Machine-learning estimates, not calculations

compound  symmetry  system  functional  migration barrier [eV]
3C-silicon carbide  F-43m, no. 216  V_C-mediated Sn_C diffusion, q=-2  ML-estimated DFT (r2SCAN)  5.25